Predictions of a model fitted to DFT for real and hypothetical materials (not calculations):

[ML-HSE06+SOC] InGaAs (In content 12.5%)/InP interface on Si0.0625Ge0.9375(110) (remark: this method failed a lab check): ΔEv (In0.125Ga0.875As relative to InP) = 0.30 eV
[ML-HSE06] Fe2Ge2O7 [Fd-3m], N on O's site (remark: further charges may be stable): (1+/0) level relative to the valence band maximum = 1.03 eV
[ML-HSE06] BaTb2S4 [Pnma]: ΔEf = -2.41 eV atom⁻¹
[an ML model of a dielectric-dependent hybrid+SOC] K0.5Ag0.5Ta0.5Nb0.5O3/Ba0.5Sr0.5Hf0.25Sn0.75O3 interface on KTa0.5Sb0.5O3(001) (remark: this method failed a lab check): ΔEc (Ba0.5Sr0.5Hf0.25Sn0.75O3 relative to K0.5Ag0.5Ta0.5Nb0.5O3) = 1.41 eV